PbAu7O12 (Im-3)
functional: ML-r2SCAN+U
modulus of rigidity (G): 44.7 GPa

AuSn/AlGaN2(0001) Schottky junction
functional: ML-r2SCAN with HSE06 band edges
remark: this method failed a lab check
Schottky barrier Φn: 1.68 eV